Compound	Symmetry	Theory	Estimated band gap [eV]
Pu₂TlKBr₈	P2/m	ML-hybrid DFT (HSE06)	3.14
Ti₃Sc₂Ca₂SeN₃	P6₃/mmc	ML-hybrid DFT (HSE06)	0.00
MnN2O2	P21/m	ML-hybrid DFT (HSE06)	3.81
Hf₄NS₅	Pmma	ML-hybrid DFT (HSE06)	0.00